Machine-learning estimates, not calculations

P2/c YTaO4(11-1) deposited on Cmc21 Ag2GeS3(100) by estimated r2SCAN+rVV10 -> separation work 0.35 J/m²
baddeleyite-structured ZrO2(111) covered by Pd(001) by estimated r2SCAN+rVV10 (remark: this method failed a lab check: a work of adhesion's change between two substrates) -> ideal work of separation (W_sep) 1.27 J/m²
P-31c Ti3O(0001) deposited on Im-3m Nb(110) by estimated r2SCAN+rVV10 -> separation work 4.39 J/m²
I-42m Cu2CdSnS4(001) deposited on R-3m LaCuO2(01-12) by estimated r2SCAN+rVV10 -> separation work 0.66 J/m²
P4/mmm Sr2Nb5O9(001) deposited on C2/m BaBiO3(111) by estimated r2SCAN+rVV10 (remark: this method failed a lab check: work of separation) -> separation work 2.57 J/m²
CoAl(110) on Sr-ended SrZrO3(101) (orthorhombic perovskite structure) by estimated r2SCAN+rVV10 (remark: this method failed a lab check: a work of adhesion's change between two substrates) -> ideal work of separation (W_sep) 1.24 J/m²
I41/amd NbBO4(100) deposited on P-62m NaO(0001) by estimated r2SCAN+rVV10 -> separation work 1.14 J/m²
C2/m Pt3Si(11-1) on Fm-3m Co2MnGa(110) by estimated r2SCAN+rVV10 -> separation work 3.81 J/m²
I4/mmm Pa(110) deposited on I41md NbP(001) by estimated r2SCAN+rVV10 -> separation work 4.35 J/m²
Im-3m Na(110) deposited on C2/c Al2Ge2O7(110) by estimated r2SCAN+rVV10 (remark: this method failed a lab check: work of separation) -> separation work 2.13 J/m²
P6/mmm NdGa2(0001) on Fm-3m BaF2(111) by estimated r2SCAN+rVV10 (remark: this method failed a lab check: work of separation) -> separation work 1.04 J/m²
Pm-3m PdCu3(100) deposited on Pna21 ZnSiN2(010) by estimated r2SCAN+rVV10 (remark: this method failed a lab check: work of separation) -> separation work 2.2 J/m²
P63/mmc Dy(10-10) deposited on R-3m SrZrN2(10-14) by estimated r2SCAN+rVV10 (remark: this method failed a lab check: work of separation) -> separation work 1.58 J/m²
Fm-3m Co2MnGe(111) deposited on P42/nmc Nb4O5(201) by estimated r2SCAN+rVV10 -> separation work 2.85 J/m²
I4/mmm HfH2(112) deposited on R-3m KLaTe2(10-14) by estimated r2SCAN+rVV10 (remark: this method failed a lab check: work of separation) -> separation work 1.21 J/m²
R-3m PtCoO2(01-12) deposited on F-43m ZnTe(110) by estimated r2SCAN+rVV10 (remark: this method failed a lab check: work of separation) -> separation work 1.03 J/m²
Pnma MoO3(100) deposited on Fm-3m Na2O(111) by estimated r2SCAN+rVV10 -> separation work 0.65 J/m²
Im-3m Fe(100) on C2/m Gd3BiO3(100) by estimated r2SCAN+rVV10 (remark: this method failed a lab check: work of separation) -> separation work 2.35 J/m²
I4/mmm In(101) deposited on Fm-3m K2O(111) by estimated r2SCAN+rVV10 (remark: this method failed a lab check: work of separation) -> separation work 0.4 J/m²
F-43m NbFeSb(110) deposited on R-3m KBiS2(10-14) by estimated r2SCAN+rVV10 -> separation work 1.3 J/m²
Pm-3n V3Sb(110) on F-43m BAs(110) by estimated r2SCAN+rVV10 (remark: this method failed a lab check: work of separation) -> separation work 4.47 J/m²
I4/m Nb5Te4(110) deposited on P4/mmm MnIr(110) by estimated r2SCAN+rVV10 -> separation work 2.12 J/m²
Cmc21 BaMgF4(010) deposited on Fd-3m ZnCr2O4(110) by estimated r2SCAN+rVV10 -> separation work 0.88 J/m²
Fm-3m NiSi2(111) deposited on Fd-3m Si(110) by estimated r2SCAN+rVV10 (remark: this method failed a lab check: work of separation) -> separation work 2.07 J/m²
R-3m B13C2(01-15) on P63/mmc Tc(10-10) by estimated r2SCAN+rVV10 -> separation work 4.78 J/m²
Pm-3m TmAu(110) on P63mc ZnO(10-10) by estimated r2SCAN+rVV10 (remark: this method failed a lab check: work of separation) -> separation work 2.41 J/m²
Cmce CoGe2(111) deposited on Fm-3m Cu(111) by estimated r2SCAN+rVV10 -> separation work 2.5 J/m²
P63/mmc Pt2B(0001) deposited on Cmcm SrSn(001) by estimated r2SCAN+rVV10 -> separation work 2.51 J/m²
Fd-3m YPt2(111) on P-3m1 Ti2O(0001) by estimated r2SCAN+rVV10 -> separation work 5.05 J/m²
Fm-3m K2Te(110) deposited on P42/mnm CoF2(100) by estimated r2SCAN+rVV10 -> separation work 0.74 J/m²
Pm-3m TiRu(100) deposited on P-6m2 MoC(11-20) by estimated r2SCAN+rVV10 -> separation work 4.62 J/m²
Fm-3m TaN(100) deposited on Pm-3m LaPb3(100) by estimated r2SCAN+rVV10 -> separation work 1.32 J/m²